Estimates for ideal, clean interfaces

When F-43m ThNiSn(110) with a P213 RhSi(110) overlayer is calculated with ML-predicted r2SCAN+rVV10 (remark: this method failed a lab check: work of separation), the work of separation is 3.08 J/m².
When Fm-3m Co(110) with a Pm-3m YPd3(110) overlayer is calculated with ML-predicted r2SCAN+rVV10, the work of separation is 3.21 J/m².
We ran ML-predicted r2SCAN+rVV10 on Im-3m Nb(110) with a P213 PtAl(100) overlayer and found that its work of separation is 3.77 J/m².
When Pm-3m CoGa(110) on R-3m RbLuSe2(11-20) is calculated with ML-predicted r2SCAN+rVV10 (remark: this method failed a lab check: work of separation), the work of separation is 0.89 J/m².
We ran ML-predicted r2SCAN+rVV10 on P42/nmc ZrO2(100) with a Pnnm Zr2Se(100) overlayer (remark: this method failed a lab check: work of separation) and found that its work of separation is 1.36 J/m².
When P-3m1 SrZn2P2(10-11) with a C2/m MgV2O6(001) overlayer is calculated with ML-predicted r2SCAN+rVV10, the work of separation is 0.62 J/m².
When P6/mmm YGa2(10-11) on P63/mmc Co(0001) is calculated with ML-predicted r2SCAN+rVV10, the work of separation is 3.15 J/m².
We ran ML-predicted r2SCAN+rVV10 on Pm-3m KZnF3(100) with a R3m MoS2(0001) overlayer and found that its work of separation is 0.45 J/m².
When P63/mmc Cr2AlC(10-10) with an I4/mcm CoSn2(101) overlayer is calculated with ML-predicted r2SCAN+rVV10, the work of separation is 1.83 J/m².
We ran ML-predicted r2SCAN+rVV10 on P4/mbm Hf3Ge2(110) with a Pm-3m LuMg(110) overlayer and found that its work of separation is 3.38 J/m².
When Pm-3m TiRu(100) on Cmcm YGe(001) is calculated with ML-predicted r2SCAN+rVV10, the work of separation is 3.52 J/m².
When I4/mcm Mo5Si3(110) with a Fm-3m LaBi(100) overlayer is calculated with ML-predicted r2SCAN+rVV10, the work of separation is 1.84 J/m².
When Fd-3m MgCu2(111) with an I-4 Ni3P(110) overlayer is calculated with ML-predicted r2SCAN+rVV10, the work of separation is 2.88 J/m².
When Pm-3m TbZn(110) with a Fm-3m Pt(100) overlayer is calculated with ML-predicted r2SCAN+rVV10, the work of separation is 4.85 J/m².
We ran ML-predicted r2SCAN+rVV10 on F-43m GaN(100) with a Fd-3m Bi2Ir2O7(100) overlayer (remark: this method failed a lab check: work of separation) and found that its work of separation is 2.38 J/m².
We ran ML-predicted r2SCAN+rVV10 on Pm-3m LaPd3(111) with a Pm-3n V3Sb(100) overlayer and found that its work of separation is 2.85 J/m².
We ran ML-predicted r2SCAN+rVV10 on I4/mcm Ba3TiS5(001) with an Im-3m Cr(110) overlayer (remark: this method failed a lab check: work of separation) and found that its work of separation is 1.18 J/m².
When Fd-3m YRh2(111) with a P4/mmm FePt(001) overlayer is calculated with ML-predicted r2SCAN+rVV10, the work of separation is 3.63 J/m².
When Sc(0001) deposited on NiSi2(110) is calculated with ML-predicted r2SCAN+rVV10 (remark: this method has passed no lab check, and failed one on pairs that react), the work of separation is 3.78 J/m².
We ran ML-predicted r2SCAN+rVV10 on CuAu(101) deposited on ReO3(110) (remark: this method has passed no lab check, and failed one on pairs that react) and found that its work of separation is 0.56 J/m².
When P63/mmc V2AlC(10-10) with a P63/mmc Zr3Al3C5(0001) overlayer is calculated with ML-predicted r2SCAN+rVV10, the work of separation is 1.84 J/m².
When I4/mcm Pt3Ge(211) on R3m MoS2(0001) is calculated with ML-predicted r2SCAN+rVV10 (remark: this method failed a lab check: work of separation), the work of separation is 0.99 J/m².
We ran ML-predicted r2SCAN+rVV10 on Pm-3m Ca3PN(110) with a P63/mmc Ti(10-10) overlayer (remark: this method failed a lab check: work of separation) and found that its work of separation is 1.95 J/m².
When P-421m BaTe3(001) with a P4/nmm Bi2OS2(001) overlayer is calculated with ML-predicted r2SCAN+rVV10, the work of separation is 0.24 J/m².